Surrogate-model predictions

{"formula": "alpha-quartz SiO2", "sg": "P3221", "case": "substitutional N on the O sublattice beside I in place of one O atom", "xc": "estimated HSE06", "remark": "shallow levels aren't counted", "transition level for +2/+1 relative to the VBM [eV]": 1.38}
{"formula": "alpha-Al2O3", "case": "complex of Sn substituting for Al and an extra H atom between lattice sites at nearest-neighbour separation", "xc": "ML-predicted HSE06", "remark": "shallow levels aren't counted", "thermodynamic +2/0 level above the valence band [eV]": 4.45}